Surrogate-model predictions

## hexagonal Sm(0001)/tetragonal MnPd(110)
ML-predicted r2SCAN+rVV10 results
work of separation: 2.73 J/m²

## cubic RhSi(110)/cubic ZrRu(100)
ML-predicted r2SCAN+rVV10 results
work of separation: 4.47 J/m²

## trigonal Ta2C(0001)/cubic LaNi2(111)
ML-predicted r2SCAN+rVV10 results
work of separation: 3.35 J/m²

## rhombohedral HgIn(10-14)/cubic Nb3Ge(100)
ML-predicted r2SCAN+rVV10 results
work of separation: 2.51 J/m²